# A fitted model's guesses for real and hypothetical materials

[ML-HSE06 with spin–orbit coupling] In0.5Al0.1875Ga0.3125As/ZnS1−xTex (x = 0.625), coherently strained to (001)-oriented In0.625Ga0.375As (remark: this method failed a lab check): hole barrier from In0.5Al0.1875Ga0.3125As into ZnS0.375Te0.625 = 0.2 eV
[ML-HSE06 with spin–orbit coupling] Si1−xGex (x = 0.28125)/Si1−xGex (x = 0.1875), coherently strained to (001)-oriented Si0.5Ge0.5 (remark: this method failed a lab check): hole barrier from Si0.71875Ge0.28125 into Si0.8125Ge0.1875 = 0.0 eV
[ML-HSE06 with spin–orbit coupling] In0.4375Al0.5625As0.5625P0.4375/Al0.6875Ga0.3125As0.1875Sb0.8125, coherently strained to (001)-oriented In0.8125Al0.1875As (remark: this method failed a lab check): hole barrier from In0.4375Al0.5625As0.5625P0.4375 into Al0.6875Ga0.3125As0.1875Sb0.8125 = -0.6 eV
[ML-HSE06 with spin–orbit coupling] In0.75Ga0.25As/AlAs on Ge(110) (remark: this method failed a lab check): hole barrier from In0.75Ga0.25As into AlAs = 0.9 eV
[ML-HSE06 with spin–orbit coupling] MgxZn1−xO (x = 0.375)/CdxZn1−xO (x = 0.1875), coherently strained to (0001)-oriented GaN (remark: this method failed a lab check): hole barrier from Mg0.375Zn0.625O into Cd0.1875Zn0.8125O = -0.4 eV
[ML-HSE06 with spin–orbit coupling] In0.5Ga0.5As0.5625Sb0.4375/InAs1−xPx (x = 0.75), coherently strained to (001)-oriented GaSb (remark: this method failed a lab check): hole barrier from In0.5Ga0.5As0.5625Sb0.4375 into InAs0.25P0.75 = 0.5 eV
[ML-HSE06 with spin–orbit coupling] ZnxMg1−xSe (x = 0.25)/GaSb, coherently strained to (001)-oriented In0.5Al0.5As (remark: this method failed a lab check): hole barrier from Zn0.25Mg0.75Se into GaSb = -2.4 eV
[ML-HSE06 with spin–orbit coupling] InP/Al0.875Ga0.125As0.25Sb0.75, coherently strained to (001)-oriented InP (remark: this method failed a lab check): hole barrier from InP into Al0.875Ga0.125As0.25Sb0.75 = -0.8 eV